Estimated by a model fitted to DFT

With surrogate HSE06, we obtain for the nearest-neighbour configuration of Y at a site normally held by Hf and As at a site normally held by Hf in monoclinic HfO2 a neutral complex dissociation energy of 3.54 eV.

Calculations on a nearest-neighbor pair of an O_i interstitial and an oxygen interstitial in bulk 2H-MoS2 with estimated HSE06 yield a binding energy (positive if they attract) (O_i(0) + O_i(0) → O_i–O_i(0)) of 0.34 eV.

With estimated HSE06, we obtain for Re incorporated on the In sublattice next to an interstitial vanadium atom in IGZO (space group P2/m) (ordered alloy) a binding energy (positive if they attract) (Re_In(+4) + vanadium_i(+3) → Re_In–vanadium_i(+7)) of -2.29 eV.

With ML-HSE06, we obtain for the O interstitial and substitutional Ag on the Zn site side by side in zinc-blende ZnS a binding energy for Ag_Zn(-1) + O_i(0) → Ag_Zn–O_i(-1) of 0.19 eV.

With estimated HSE06, we obtain for Ta occupying one Si site and a single Be atom replacing Si side by side in β-Si3N4 an association energy for Be_Si(-2) + Ta_Si(+1) → Be_Si–Ta_Si(-1) of 1.63 eV.

Calculations on interstitial lithium beside tellurium replacing a silicon atom in diamond cubic Si (space group Fd-3m) with surrogate HSE06 (remark: shallow levels aren't counted) yield a thermodynamic +2/+1 level above the valence band of 0.34 eV.

With estimated HSE06, we obtain for the F_i defect paired with the Be interstitial at nearest-neighbour distance in cubic AlAs a E_B (neutral) of 1.38 eV.

Calculations on Zn at a site normally held by Hf as a nearest neighbour of Be substituting for Zr in HfZrO4 (space group Pc) (an ordered alloy) with ML-HSE06 (remark: shallow levels aren't counted) yield a transition level above valence band (+1/0) of 0.71 eV.

With estimated HSE06, we obtain for S on the O sublattice immediately neighbouring Ni at an interstitial site in monoclinic ZrO2 (remark: shallow levels aren't counted) a thermodynamic +4/+2 level above the valence band of 1.58 eV.

With ML-estimated HSE06, we obtain for a complex of interstitial Cl and a vacancy on the O sublattice at nearest-neighbour separation in zircon (ZrSiO4) (remark: shallow levels aren't counted) a transition level above valence band (+2/+1) of 2.19 eV.

With ML-estimated HSE06, we obtain for one Co atom in an interstitial position with Fe substituting for Ti as its nearest neighbour in anatase TiO2 (space group I41/amd) a reaction energy gain for Fe_Ti(-1) + Co_i(+1) → Fe_Ti–Co_i(0) of 0.26 eV.

Calculations on C(i)^0 in AlN (wurtzite) with ML-r2SCAN yield a kinetic barrier to long-range diffusion of 1.67 eV.